Machine-learning estimates for real and hypothetical materials

When Al60Co26Nb14 amorphous alloy (at.%) is calculated with ML-r²SCAN (remark: a learned potential made the glass), the material density is 5.25 g/cc.
We ran ML-GGA-PBEsol on NiBRh2S2 in P-43m and found that its B0 is 184 GPa.
We ran ML-r²SCAN with HSE06 band edges on ZrCr2 in contact with Si (110) (remark: this method failed a lab check) and found that its n-type barrier height is 0.37 eV.
We ran ML-r²SCAN+rVV10 on a-Ba41Ge37Se22 (at.%) (remark: a learned potential made the glass) and found that its ΔEf is -1.07 eV/atom.
When a-(TeO2)0.734(In2O3)0.196(Nb2O5)0.07 is calculated with ML-r²SCAN+rVV10 (remark: a learned potential made the glass), the ΔEf is -1.58 eV/atom.
When a-Zr0.65Hf0.2Ba0.15O1.511N0.226 is calculated with ML-r²SCAN+rVV10 (remark: a learned potential made the glass), the material density is 6.19 g/cc.
When Sn (100) on a BaS3 (100) substrate is calculated with ML-r²SCAN+rVV10 (remark: this method failed a lab check), the W_sep is 0.62 J/m2.
When a-(SrO)0.519(Al2O3)0.235(HfO2)0.247 is calculated with ML-r²SCAN+rVV10 (remark: a learned potential made the glass), the ΔEf is -3.37 eV/atom.
We ran an ML model of a dielectric-dependent hybrid + spin-orbit coupling on the NaSb0.5Ta0.5O3/YAlO3 heterojunction grown on LaSc0.25In0.75O3(001) (remark: this method failed a lab check) and found that its conduction band lineup (second layer measured from the first layer) is 2.08 eV.
We ran ML-HSE on the (20-1) surface of LaCuOI2 in P21/m (from the bulk band edges) and found that its VBM depth below vacuum is 6.01 eV.
When the Os (0001)–RuO2 (101) interface is calculated with ML-r²SCAN+rVV10 (remark: this method failed a lab check), the W_sep is 2.97 J/m2.
When NaFe4Sc5O20 in P-1 is calculated with ML-r²SCAN+U, the formation energy per atom is -2.10 eV/atom.